ML estimates for possibly hypothetical materials (not simulated directly).

Calculations on (Sr,Y)Ox-inserted amorphous SiO2/HfO2 (inserted cations: 75% Sr, 25% Y) with ML-r²SCAN (remark: a learned potential made the glass; this method failed a lab check; the HfO2 is largely crystalline) yield a Vth shift of -1.012 V.
Calculations on TbMgB5O10 [P-1, no. 2] with ML-HSE (remark: 4f levels left out) yield an estimated band gap of 7.72 eV.
With ML-r2SCAN+rVV10 with HSE06 band edges, we obtain for interstitial S in Ba2Y2S5 [I4/mmm] (remark: further charges may be stable) a (1+/0) charge transition level above the VBM of 0.36 eV.
With ML-r2SCAN+rVV10, we obtain for MoNi3As3 [Pbam, no. 55] an enthalpy of formation of -0.25 eV atom⁻¹.
With ML-HSE, we obtain for CuAl2O4 [I41/amd] an electronic contribution to the dielectric constant of 3.61.
Calculations on YAs on a GaSb(100) substrate with ML-r²SCAN yield an interface energy E_int of 0.62 J m⁻².
With ML-HSE, we obtain for Al3GaCO7 [R-3] an estimated band gap of 5.45 eV.
With an ML model of a dielectric-dependent hybrid with spin–orbit coupling, we obtain for the PbHfO3/Pb0.5Ba0.5TiO3 heterojunction, coherently strained to (001)-oriented PbHfO3 (remark: this method failed a lab check) a conduction band discontinuity ΔEc (positive if higher in Ba0.5Pb0.5TiO3) of -0.97 eV.